Source of all values: a machine-learned model estimating the named method's output, not calculations or measurements. Some random noise has been added.

The ML-predicted HSE06 binding energy (positive if they attract) (between neutral defects) for a Cuᵢ-Cuᵢ pair in sinoite (Si₂N₂O) is 1.0 eV.
With ML-predicted HSE06, the pair binding energy (positive means attraction) for neutral defects for the Hfᵢ–Alᵢ pair in α-germanium is about 1.5 eV.
When a Pd–Sc defect pair (Pdᵢ–Scᵢ) in Si is treated with ML-predicted HSE06, the E_bind for neutral defects (positive means attraction) is 1.1 eV.
Method: ML-predicted HSE06; property: neutral binding energy (referenced to the two isolated neutral defects, positive if pairing is favoured); structure: a single carbon adatom paired with an extra cobalt atom on the monolayer at nearest-neighbour distance in 1L-WS2; value: 1.2 eV.
For a system consisting of Li(110) on ZrN(001) with chlorine at a dose of 8.6e14 cm^-2 where the two meet (remark: this method has passed no lab check, and failed one on pairs that react), the ML-predicted r2SCAN+rVV10 relaxed film-substrate work of separation is 0.9 J/m2.
Note that the ML-predicted HSE06 capture energy (drop in energy on adding one neutral interstitial to the neutral cluster) for interstitial silver bound to the vacancy-centred AlV cluster in diamond-cubic germanium is 3.15 eV.
Here the relaxed film-substrate work of separation for the Pb(111)/B-terminated VB2(0001) stack with 1.3e15 atoms/cm² of sulfur between the layers (remark: this method has passed no lab check, and failed one on pairs that react) is given by ML-predicted r2SCAN+rVV10 as 0.8 J/m2.
The ML-predicted HSE06 value of the binding energy (positive if they attract) (between neutral defects) for Al on Ge's site next to interstitial W in diamond-cubic Ge (Fd-3m) is 1.1 eV.
[ML-predicted HSE06] The pairing energy (energy cost of separating the pair) for neutral defects for the oxygen–silicon complex (Oᵢ–Si_Ga) in zincblende gallium antimonide (F4̄3m, #216) is 1.35 eV.
